ML estimates (not first-principles results).

ML-DFT-r2SCAN predicts that MgAl12Si4O27 (space group P-3, No. 147) has a static dielectric constant ε0 of 9.8.

ML-DFT-r2SCAN predicts that Hf4Sc8Fe3Co3Au6 (space group F-43m) has a bulk modulus B of 113 GPa.

ML-DFT-HSE06 gives Cs4GeSe4 (space group P31, No. 144) an estimated energy gap of 2.94 eV.

ML-r²SCAN+rVV10 with HSE06 band edges predicts that the Cr (110)–monolayer PtSe2 interface (remark: this method failed a lab check) has a ΦBn of 1.24 eV.

ML-DFT-r2SCAN predicts that Eu4Mg3H14 (space group P-62m, No. 189) has a hole mass of 13.7 m_e.

ML-r²SCAN+rVV10 predicts that La3Y3Si5Se (space group P63/mmc, No. 194) has an estimated energy gap of 0.00 eV.

ML-DFT-r2SCAN predicts that Y2Ti2Ga5NiPt4 (space group P-1, No. 2) has an estimated energy gap of 0.00 eV.

ML-DFT-r2SCAN gives ThAuIn (space group P-62m, No. 189) an E_f of -0.70 eV per atom.

ML-r²SCAN+U predicts that Na4Sr4U2TiF23 (space group I4/mcm, No. 140) has a hole mass of 45 m_e.

an ML model of a dielectric-dependent hybrid+SOC predicts that Ba0.5Ca0.5HfO3/KNbO3 on LaAl0.75In0.25O3(001) (remark: this method failed a lab check) has a barrier height for holes going from the first layer to the second layer of -0.18 eV.

ML-r²SCAN+rVV10 with HSE06 band edges gives SiO2 (111) (α-cristobalite type) with a NiAl (110) overlayer a ΦBn of 4.49 eV.

ML-DFT-r2SCAN gives crystalline Hf3RuC4 on amorphous HfSiO4 (remark: a learned potential made the glass; this method failed a lab check) an effective gate work function φm,eff of 4.56 eV.

ML-HSE06+SOC predicts that the GaSb–In0.9375Al0.0625As0.5625Sb0.4375 heterointerface, strained to InP (110) (remark: this method failed a lab check) has a barrier height for holes going from the first layer to the second layer of 0.20 eV.

ML-DFT-r2SCAN gives the (001) face of PdAsS (space group Pmn21, No. 31) a surface energy σ of 0.44 J m-2.

ML-DFT-r2SCAN predicts that Zn2In2TaN5 (space group P-1, No. 2) has an estimated energy gap of 1.27 eV.

ML-r²SCAN with HSE06 band edges predicts that a zinc-on-beryllium antisite defect (ZnBe) in BeZn2S3 (space group Fdd2, No. 43) (optimal growth conditions for forming the defect) (remark: further charges may be stable) has a midgap formation energy of 0.02 eV.